Estimates, from a fitted model

# ML-estimated characteristic Debye temperature [K]; ML-estimated Young's modulus [GPa]; ML-estimated coefficient of thermal conductivity [W/(m K)]; ML-estimated highest optical phonon frequency [THz]; ML-estimated α_L [10⁻⁶/K]
Ca2OGe3, 340 100 10.0 13.1 15
CoO3, 370 75 6.9 29.4 18
Cr0.01Pb0.99Te0.75Se0.25, 170 60 1.43 1.27 20
Y3Al, 260 74 8.4 6.30 11
Sr5O3, 230 35 2.22 9.46 23
Bi1.92Pb0.08Pd, 150 55 15.2 4.35 17
LuP2Os3, 300 240 9.4 12.9 8
Mn0.1168Fe2.8032Ge1.02Te2, 210 62 4.43 9.11 14
CePt0.85Pd0.15Si, 250 120 1.99 9.76 11
Sn0.06Ti0.94Se2, 230 55 3.16 9.20 17
Tb0.95Eu0.05, 160 52 6.2 3.92 12
GaNi3Se2, 250 79 13.1 8.47 14
Pd0.2Rh0.8, 440 310 113 6.91 9
Fd-3m C4W2S, 480 310 25.3 30.5 5.8
Te0.26Hf0.74, 200 130 4.85 5.81 9
Pt0.07Sb0.93, 200 66 4.84 5.04 14
Co0.76Pb0.951Au1.24, 150 69 11.6 5.92 18
CeCo2Cu2C, 320 150 6.8 17.5 11
Fe6Ge6Ir, 390 190 3.46 9.46 14
Sr3Co(InN)3, 270 90 1.87 19.5 15
GdGePd2, 210 80 8.4 6.21 14
LiTeAs, 200 35 1.60 10.00 21
Sc2InO2, 380 120 15.8 16.6 15
LiZn2Si, 400 110 33.8 11.3 20